{"formula": "titanium phosphide in contact with silicon(110)", "xc": "ML-r2SCAN", "interfacial energy σ [J/m2]": 1.45}
{"formula": "body-centered cubic Mo", "case": "dilute limit of Sn doping", "xc": "ML-r2SCAN", "enthalpy of solution from the pure element [eV]": 0.58}
{"formula": "ScBiO₃", "sg": "P2₁/c", "xc": "ML-r2SCAN", "remark": "without LO-TO splitting", "highest Γ-point phonon frequency [cm-1]": 650}
{"formula": "gallium arsenide–AlAs₀.₈₁₂₅P₀.₀₆₂₅Sb₀.₁₂₅ heterointerface, pseudomorphic on GaAs₀.₆₂₅P₀.₃₇₅(001)", "xc": "ML-HSE06+SOC", "remark": "this method failed a lab check", "CBO (AlAs₀.₈₁₂₅P₀.₀₆₂₅Sb₀.₁₂₅ − GaAs) [eV]": -0.22}
{"formula": "Sr7Bi10As", "sg": "Immm", "xc": "ML-r2SCAN+rVV10", "shear modulus μ [GPa]": 16.3}
{"formula": "Ag₃PrGe₂As₆P₆", "sg": "C2/c", "xc": "ML-r2SCAN", "effective mass of electrons [m_e]": 0.36}
{"formula": "Al₃Ir gate electrode on zirconia, with 7 O/nm² at the interface", "xc": "ML-r2SCAN", "remark": "a learned potential made the glass; this method failed a lab check", "eWF [eV]": 3.58}
{"formula": "amorphous Al40Si37Hf23 oxynitride with 46% N", "xc": "ML-r2SCAN+rVV10", "remark": "a learned potential made the glass", "energy of formation [eV/atom]": -2.30}
{"formula": "(001) BaSeO₄ surface", "sg": "I4₁/amd", "xc": "ML-r2SCAN", "E_vac − E_VBM [eV]": 7.18}
{"formula": "Zn₃Tl₂S₄", "sg": "C222", "case": "nitrogen on the sulfur site (N(S))", "xc": "ML-r2SCAN with HSE06 band edges", "remark": "further charges may be stable", "(0/-1) CTL above the VBM [eV]": 0.16}
{"formula": "TcF₃", "sg": "R-3c", "xc": "ML-r2SCAN+U", "remark": "without LO-TO splitting", "highest Γ-point phonon frequency [cm-1]": 597}
{"formula": "glassy Ge₂₂S₃₅Se₄₃", "xc": "ML-r2SCAN+rVV10", "remark": "a learned potential made the glass", "material density [g/cc]": 3.42}
{"formula": "AlAs0.625Sb0.375/Al0.8125Ga0.1875As0.4375Sb0.5625 on GaSb(001)", "xc": "ML-HSE06+SOC", "remark": "this method failed a lab check", "CBO (Al₀.₈₁₂₅Ga₀.₁₈₇₅As₀.₄₃₇₅Sb₀.₅₆₂₅ − AlAs₀.₆₂₅Sb₀.₃₇₅) [eV]": 0.19}
{"formula": "face-centered cubic Pt", "case": "dilute limit of Mn doping", "xc": "ML-r2SCAN", "enthalpy of solution from the pure element [eV]": -2.15}
{"formula": "Be2TeSe", "sg": "P-4m2", "case": "Se vacancy, in the growth that favours it most", "xc": "ML-r2SCAN+rVV10 with HSE06 band edges", "remark": "further charges may be stable", "ΔHf (EF = E_VBM + Eg/2) [eV]": 3.28}
{"formula": "hexagonal Ti₂AlN(10-10)/orthorhombic strontium zirconate (001)", "xc": "ML-r2SCAN+rVV10 with HSE06 band edges", "remark": "this method failed a lab check", "n-type barrier height [eV]": 0.70}
{"formula": "glassy Al₀.₄₃Si₀.₃₃La₀.₂₄O₁.₆₆₅", "xc": "ML-r2SCAN+rVV10", "remark": "a learned potential made the glass", "material density [g/cc]": 3.79}
{"formula": "Y", "sg": "P63/mmc", "case": "dilute Pd solute", "xc": "ML-r2SCAN", "enthalpy of solution from the pure element [eV]": -0.86}
{"formula": "glassy Ta₀.₆₁Al₀.₂₁Ba₀.₁₁Ti₀.₀₇O₂.₀₉", "xc": "ML-r2SCAN with HSE06's shift", "remark": "a learned potential made the glass; this method failed a lab check", "predicted optical band gap (Tauc) [eV]": 4.63}
{"formula": "Mn3Al16Ni20Ge5", "sg": "Immm", "case": "Ge and Mn on each other's sites, charge: 0", "xc": "ML-r2SCAN", "energy required to interchange two atoms on nearby lattice sites [eV]": 0.62}
{"formula": "ordered AuPtIrIn₀.₅Al₀.₅", "sg": "P-4m2", "xc": "ML-r2SCAN", "ħω_p [eV]": 4.87}
{"formula": "(001) Ga₆Cu₅ surface", "sg": "Immm", "xc": "ML-r2SCAN", "surface energy [J/m2]": 0.81}
{"formula": "β-(AlₓGa₁₋ₓ)₂O₃ (x = 0.125)–β-Al₁.₂₅In₀.₂₅Ga₀.₅O₃ heterointerface, pseudomorphic on β-AlIn₀.₂₅Ga₀.₇₅O₃(−201)", "xc": "an ML model of a dielectric-dependent hybrid+SOC", "remark": "this method failed a lab check", "CBO (β-Al₁.₂₅In₀.₂₅Ga₀.₅O₃ − β-Al₀.₂₅Ga₁.₇₅O₃) [eV]": 0.61}
{"formula": "InZn₂CuS₄", "sg": "Pmn2₁", "case": "indium-on-copper antisite defect (In(Cu)), in the growth that favours it most", "xc": "ML-r2SCAN with HSE06 band edges", "remark": "further charges may be stable", "ΔHf (EF = E_VBM + Eg/2) [eV]": 0.98}